Surrogate-model predictions

* monoclinic ZrO2, As-on-O substitution paired with the Al-on-Zr substitution at nearest-neighbour distance: surrogate HSE06 (remark: shallow levels aren't counted) transition level above valence band (+4/+2) 2.15 eV
* α-quartz SiO2, Ba in place of one Si atom next to an extra, interstitial Li atom: ML-estimated HSE06 (remark: shallow levels aren't counted) (+2/+1) level measured from the valence band maximum 0.39 eV
* bulk 2H-WS2, Fe on the W site beside Ag replacing a W atom: ML-estimated HSE06 (remark: shallow levels aren't counted) ε(-2/-3) − E_V 1.41 eV
* zinc-blende SiGe, substitutional As on the Si site with a single Cr interstitial as its nearest neighbour, an ordered alloy: estimated HSE06 (remark: shallow levels aren't counted) +1/0 level, VBM-referenced 0.96 eV
* diamond, magnesium atom occupying a carbon site next to a cobalt interstitial: estimated HSE06 (remark: shallow levels aren't counted) (0/-1) level measured from the valence band maximum 2.45 eV
* InGaZnO4 (space group P2/m), first-neighbour pair formed by the Si-on-Ga substitution and an extra Cr atom between lattice sites, an ordered alloy: ML-predicted HSE06 (remark: shallow levels aren't counted) thermodynamic +3/+2 level above the valence band 1.59 eV
* wurtzite GaN, nearest-neighbor pair of interstitial F and an Ag_Ga substitution: ML-HSE06 (remark: shallow levels aren't counted) energy of the -1/-2 transition above the valence band top 1.64 eV
* rhombohedral LaAlO3 (space group R-3c), nearest-neighbor pair of Ti substituting for La and substitutional Hf on the Al sublattice: estimated HSE06 (remark: shallow levels aren't counted) transition level above valence band (+2/+1) 3.05 eV
* zinc-blende CdTe (space group F-43m), Sc on Cd's site next to a vacancy of Cd: ML-predicted HSE06 (remark: shallow levels aren't counted) +1/-1 level, VBM-referenced 0.33 eV
* bulk hexagonal BN, nearest-neighbour pair of one Hf atom in place of a host B atom and the S-on-N substitution: ML-estimated HSE06 (remark: shallow levels aren't counted) +1/0 level relative to the VBM 2.96 eV
* theta-Al2O3, Si on the O site paired with a Ti_Al substitution: ML-estimated HSE06 (remark: shallow levels aren't counted) transition level above valence band (+1/0) 3.2 eV
* 4H-SiC (space group P63mc), F_C-Be_i complex: ML-HSE06 (remark: shallow levels aren't counted) +2/+1 level, VBM-referenced 1.26 eV